Task: estimate the ML-r²SCAN with hybrid band edges result for the a-Hf$_{0.9}$Ca$_{0.1}$O$_{1.9}$/monolayer WSe$_{2}$ heterojunction (remark: a learned potential made the glass; this method failed a lab check).
Answer: conduction band offset E$_{c}$(Hf$_{0.9}$Ca$_{0.1}$O$_{1.9}$) − E$_{c}$(WSe$_{2}$) 1.84 eV

Q: What does ML-DFT-r2SCAN give for Mo4CGe2 [Pbam]?
A: The modulus of rigidity (G) is 109 GPa.

Task: estimate the ML model of the study of a defect (r²SCAN, against HSE06's band edges, with one trapped carrier's self-interaction removed) result for a hydrogen interstitial defect in LiNbO$_{3}$ [R3c] (remark: further charges may be stable).
Answer: E$_{f}$(defect) at E$_{F}$ = (E$_{V}$ + E$_{C}$)/2 for the most favorable chemical potentials -0.13 eV

Task: estimate the ML-DFT-r2SCAN result for the (010) surface of KFe$_{2}$S$_{2}$ [Cmcm] (from the bulk band edges).
Answer: E$_{vac}$ − E$_{VBM}$ 2.07 eV

Task: estimate the ML-DFT-r2SCAN result for Sr3Ni on amorphous Al2O3 with 7 O/nm² between them (remark: a learned potential made the glass).
Answer: unrelaxed work of separation 2.29 J/m^2

Q: What does ML-RPBE give for the (210) surface of TaW$_{2}$Mo [Pmmm]?
A: The energy of nitrogen adsorption with the revised Perdew–Burke–Ernzerhof (RPBE) functional is -1.79 eV.

Q: What does ML-r²SCAN+rVV10 with HSE06 band edges give for I4/mmm Pr2O2Te(101) on Pnma GeS(100) (remark: 4f levels left out)?
A: The valence band offset E$_{v}$(Pr$_{2}$O$_{2}$Te) − E$_{v}$(GeS) is 0.53 eV.

Q: What does ML-DFT-r2SCAN give for Al in dilute solid solution in La [P6$_{3}$/mmc]?
A: The dissolution energy from the elemental solute is -0.65 eV.

Task: estimate the ML-DFT-r2SCAN result for Ba$_{2}$SrZr$_{2}$ [P1].
Answer: free-carrier plasma frequency 1.33 eV

Task: estimate the ML-DFT-r2SCAN result for MnScN$_{2}$ [P4/mmm].
Answer: α$_{V}$/3 at 300 K 8.6 10⁻⁶/K

Q: What does ML-DFT-r2SCAN give for the (112) surface of Ir$_{5}$Ge$_{2}$As [I4/mcm]?
A: The surface energy per unit area is 1.12 J/m^2.

Q: What does ML-DFT-HSE06 give for an indium-for-hafnium substitution in Ba$_{2}$HfZrS$_{6}$ [Fm$\bar{3}$m] (remark: further charges may be stable)?
A: The (0/−) charge transition level above the VBM is 0.09 eV.

Q: What does an ML model of a dielectric-dependent hybrid+SOC give for a β-Al$_{0.5}$In$_{0.25}$Ga$_{1.25}$O$_{3}$/β-AlGaO$_{3}$ heterostructure on a ($\bar{2}$01) β-Al$_{0.5}$Ga$_{1.5}$O$_{3}$ substrate (remark: this method failed a lab check)?
A: The valence band offset E$_{v}$(β-Al$_{0.5}$In$_{0.25}$Ga$_{1.25}$O$_{3}$) − E$_{v}$(β-AlGaO$_{3}$) is 0.39 eV.

Task: estimate the ML-r²SCAN with HSE06 band edges result for a fluorine-for-selenium substitution in RhLaSe [P2$_{1}$3] (remark: further charges may be stable).
Answer: (+/0) charge transition level above the VBM 0.79 eV

Q: What does ML-r²SCAN+rVV10 give for a 6H SiC(0001)B/SiC(111)B [F$\bar{4}$3m] junction (remark: this method failed a lab check)?
A: The work of separation (WoS) is 6.75 J/m^2.

Q: What does ML-r²SCAN with HSE06 band edges give for a nickel-for-silicon substitution in SrMg$_{3}$SiN$_{4}$ [I4$_{1}$/a] (in the growth that favours it most) (remark: further charges may be stable)?
A: The energy of defect formation with the Fermi level at the gap centre is 2.43 eV.

Q: What does ML-r²SCAN+rVV10 give for melt-quenched amorphous B$_{2}$O$_{3}$-Al$_{2}$O$_{3}$-ZnO (31 mol% B$_{2}$O$_{3}$ and 27.8 mol% Al$_{2}$O$_{3}$, balance ZnO) (remark: a learned potential made the glass)?
A: The Young's modulus (Y) is 86 GPa.

Task: estimate the ML-DFT-r2SCAN result for SiGe(110) covered by AuCu.
Answer: specific interface energy γ$_{i}$ 0.71 J/m^2

Q: What does ML-r²SCAN+rVV10 with HSE06 band edges give for a hydrogen interstitial defect in Br$_{2}$O(SeO$_{3}$)$_{2}$ [Pba2] (remark: further charges may be stable)?
A: The (+/0) charge transition level above the VBM is 2.10 eV.

Q: What does ML-DFT-r2SCAN give for a-HfSiO$_{4}$ covered by NbBa (remark: a learned potential made the glass)?
A: The unrelaxed work of separation is 2.28 J/m^2.

Task: estimate the ML-DFT-HSE06 result for C$_{14}$H$_{12}$ClMgSb$_{2}$O$_{4}$ [C2/c].
Answer: estimated band gap 3.33 eV

Q: What does ML-DFT-HSE06 give for K$_{7}$LiPb$_{8}$O$_{12}$ [P1]?
A: The high-frequency dielectric constant ε$_{∞}$ is 4.18.

Q: What does ML-DFT-r2SCAN give for Na$_{2}$MoHfO$_{6}$ [P2$_{1}$/c]?
A: The modulus of rigidity (G) is 92 GPa.

Q: What does ML-DFT-HSE06 give for a nitrogen-for-oxygen substitution in Sc$_{2}$WO$_{6}$ [P4$_{2}$/mnm] (remark: further charges may be stable)?
A: The (+/0) charge transition level above the VBM is 0.89 eV.